Formula & Symmetry & Functional & Volume-normalized absorption cross section of a small nanosphere in water (400–700 nm) [μm²/μm³] \\
\hline
AgAl$_{6}$Hf$_{3}$Ba$_{6}$ & P4/mbm & ML-r2SCAN & 19.2 \\